Machine-learning estimates, not calculations

| compound | system | theory | remark | location of ε(0/-2) above the valence band edge [eV] |
|---|---|---|---|---|
| polar orthorhombic HfO2 | La on Hf's site next to interstitial K | ML-estimated HSE06 | shallow levels aren't counted | 5.69 |